Approximate values from a learned model for possibly hypothetical materials:

compound	symmetry	case	method	remark	result
Al<sub>2</sub>YBa<sub>3</sub>O<sub>8</sub>	Ima2, no. 46	-	ML-r²SCAN	-	hole mass 3.05 m_e
OsLiF<sub>4</sub>	P-1, no. 2	-	ML-r2SCAN+U+rVV10	-	electron effective mass 22.7 electron masses
Te<sub>3</sub>Ga	P4<sub>2</sub>/n, no. 86	-	ML-r²SCAN	-	bulk modulus 16.7 GPa
KZn2Cd2FeO6	Cc	-	ML-r²SCAN	without LO-TO splitting	highest zone-center phonon 641 cm⁻¹
BiNb	Fm-3m, no. 225	neutral Vac<sub>Bi</sub> center, Bi-rich conditions	ML-r2SCAN+rVV10	-	formation energy 1.78 eV
strontium metaantimonate (SrSb<sub>2</sub>O<sub>6</sub>)	P-31m, no. 162	(0001) surface, from the bulk band edges	ML-HSE06	-	ionization energy 6.02 eV
amorphous Si<sub>0.83</sub>La<sub>0.17</sub>O<sub>0.132</sub>N<sub>1.189</sub>	-	-	ML-r²SCAN	a learned potential made the glass	static dielectric constant 12.0
amorphous W72Zr28	-	-	ML-r²SCAN	a learned potential made the glass	density 14.44 g/cm³